Estimates, from a fitted model

# ML-estimated elastic constant C12 [gigapascals]; ML-estimated Debye temperature [K]; ML-estimated thermal conductivity k [W m⁻¹ K⁻¹]; ML-estimated polycrystalline bulk modulus [GPa]; ML-estimated point of fusion [K]
FNbV: 116 387 20.0 159 1740
Ir0.98Nb0.02: 247 411 123 351 2656
Zn0.02Pm0.98: 25.0 163 8.3 34.6 1230
Al0.9S0.1: 48.0 440 48.5 75 1029
N1.6O0.4: 5.4 166 2.04 5.4 139
Al0.1Mn0.9: 65 445 7.4 114 1472
Ce0.57Nd0.43: 18.9 142 7.5 26.0 981
Cr0.26V0.74: 130 410 36.8 179 1982
Bi1.5Sm0.5Se3: 31.6 182 0.65 47.1 1216